Approximate values from a learned model for real and hypothetical materials (not first-principles results):

When La3InO6 (space group R-3) is calculated with ML-r2SCAN, the electron polaron binding is 128 meV.
We ran ML-r2SCAN+rVV10 and r2SCAN on ZnSe2O6F2 (space group P-3) and found that its electron polaron binding is 135 meV.
We ran ML-r2SCAN on CdSbS2Cl (space group Pnma) and found that its electron polaron binding is 49 meV.
When AlSnP3 (space group Pnma) is calculated with ML-r2SCAN, the electron polaron binding is 9 meV.
We ran ML-r2SCAN on La6SO12 (space group P4/mmm) and found that its electron polaron binding is 218 meV.
We ran ML-r2SCAN on Mg2AlTaN4 (space group Pmn21) and found that its electron polaron binding is 123 meV.
When ScSbO3 (space group R3m) is calculated with ML-r2SCAN, the electron polaron binding is 123 meV.
When CrCoCl4O16 (space group C2/m) is calculated with ML-r2SCAN+rVV10 and r2SCAN, the electron polaron binding is 188 meV.